Estimates for ideal, clean interfaces

{"compound": "RbLuS2(0001) grown on MgBr2(0001)", "method": "ML-estimated r²SCAN+rVV10", "work of separation W_sep [J m-2]": 0.21}
{"compound": "InBi(001) grown on TaMoN(001)", "method": "ML-estimated r²SCAN+rVV10", "work of separation W_sep [J m-2]": 0.91}
{"compound": "Fd-3m PrMg2(110) on Imma BaPbO3(100)", "method": "ML-estimated r²SCAN+rVV10", "remark": "this method failed a lab check: work of separation", "work of separation W_sep [J m-2]": 4.26}
{"compound": "Re(0001)/MoB2(01−12) interface", "method": "ML-estimated r²SCAN+rVV10", "remark": "this method has passed no lab check, and failed one on pairs that react", "work of separation W_sep [J m-2]": 4.27}
{"compound": "P63/mmc Nb2GaC(10-10) on I41/a HfGeO4(112)", "method": "ML-estimated r²SCAN+rVV10", "remark": "this method failed a lab check: work of separation", "work of separation W_sep [J m-2]": 2.08}
{"compound": "Pt(100) grown on Sb2Te3(0001)", "method": "ML-estimated r²SCAN+rVV10", "remark": "this method failed a lab check: work of separation", "work of separation W_sep [J m-2]": 1.88}
{"compound": "BAs(110) grown on SrCaSi(100)", "method": "ML-estimated r²SCAN+rVV10", "work of separation W_sep [J m-2]": 0.94}
{"compound": "LaGaO3(001) grown on CsBr(110)", "method": "ML-estimated r²SCAN+rVV10", "work of separation W_sep [J m-2]": 0.48}
{"compound": "NiB(111) grown on Ti2GaC(0001)", "method": "ML-estimated r²SCAN+rVV10", "work of separation W_sep [J m-2]": 4.96}
{"compound": "I-42d SiO2(101) on F-43m BP(110)", "method": "ML-estimated r²SCAN+rVV10", "work of separation W_sep [J m-2]": 1.9}
{"compound": "Co2B(101) grown on Nb2Se(100)", "method": "ML-estimated r²SCAN+rVV10", "work of separation W_sep [J m-2]": 3.12}
{"compound": "NiMnSb(111) grown on BaF2(111)", "method": "ML-estimated r²SCAN+rVV10", "remark": "this method failed a lab check: work of separation", "work of separation W_sep [J m-2]": 1.32}
{"compound": "Fd-3m MgAl2O4(110) on Pbcn MgNb2O6(010)", "method": "ML-estimated r²SCAN+rVV10", "work of separation W_sep [J m-2]": 1.17}
{"compound": "Ta2GaC(0001) grown on HfSiO4(101)", "method": "ML-estimated r²SCAN+rVV10", "remark": "this method failed a lab check: work of separation", "work of separation W_sep [J m-2]": 1.71}
{"compound": "W2B(101) grown on WTe2(001)", "method": "ML-estimated r²SCAN+rVV10", "work of separation W_sep [J m-2]": 1.47}
{"compound": "TiGa3(112) grown on NiGe(001)", "method": "ML-estimated r²SCAN+rVV10", "work of separation W_sep [J m-2]": 2.4}
{"compound": "Sr2Si(001) grown on NaInS2(10-14)", "method": "ML-estimated r²SCAN+rVV10", "work of separation W_sep [J m-2]": 1.04}
{"compound": "Co2AlSi2(0001) grown on AuZn(111)", "method": "ML-estimated r²SCAN+rVV10", "work of separation W_sep [J m-2]": 2.28}
{"compound": "RbN3(001) grown on YInO3(10-10)", "method": "ML-estimated r²SCAN+rVV10", "work of separation W_sep [J m-2]": 0.68}
{"compound": "Hf3AlN(001) grown on YSi(010)", "method": "ML-estimated r²SCAN+rVV10", "work of separation W_sep [J m-2]": 1.9}
{"compound": "Na(110) grown on Au(111)", "method": "ML-estimated r²SCAN+rVV10", "work of separation W_sep [J m-2]": 1.67}
{"compound": "ZrSi(010) grown on Er(10-10)", "method": "ML-estimated r²SCAN+rVV10", "work of separation W_sep [J m-2]": 2.9}
{"compound": "CuAl2(101) grown on Cr2AlC(0001)", "method": "ML-estimated r²SCAN+rVV10", "work of separation W_sep [J m-2]": 4.08}
{"compound": "LuIr2(100) grown on Co2MnSi(111)", "method": "ML-estimated r²SCAN+rVV10", "work of separation W_sep [J m-2]": 4.28}
{"compound": "NiAl(110)/W5Si3(101) interface", "method": "ML-estimated r²SCAN+rVV10", "remark": "this method has passed no lab check, and failed one on pairs that react", "work of separation W_sep [J m-2]": 3.45}
{"compound": "Rh(111) on TaN-ended TaN(10−11) (tungsten carbide structure)", "method": "ML-estimated r²SCAN+rVV10", "remark": "this method has passed no lab check, and failed one on pairs that react", "work of separation W_sep [J m-2]": 4.06}
{"compound": "Hf2Ge(112) grown on Nb4AlC3(0001)", "method": "ML-estimated r²SCAN+rVV10", "work of separation W_sep [J m-2]": 4.14}
{"compound": "Th(111) grown on Cs2GeF6(110)", "method": "ML-estimated r²SCAN+rVV10", "remark": "this method failed a lab check: work of separation", "work of separation W_sep [J m-2]": 0.61}
{"compound": "Pd(111) on LaScO3(010) (orthorhombic perovskite structure)", "method": "ML-estimated r²SCAN+rVV10", "remark": "this method failed a lab check: a work of adhesion's change between two substrates", "work of separation W_sep [J m-2]": 1.44}
{"compound": "RbAlF4(001) grown on cubic C(100)", "method": "ML-estimated r²SCAN+rVV10", "work of separation W_sep [J m-2]": 0.21}
{"compound": "Zr2Si(211) grown on LaSn3(110)", "method": "ML-estimated r²SCAN+rVV10", "work of separation W_sep [J m-2]": 2.28}
{"compound": "YB2(10-11) grown on β-W(100)", "method": "ML-estimated r²SCAN+rVV10", "work of separation W_sep [J m-2]": 4.8}